Task: estimate the ML-r2SCAN result for TiY4C5 [R-3].
Answer: vibrational free energy F_vib at T = 600 K -58 meV atom⁻¹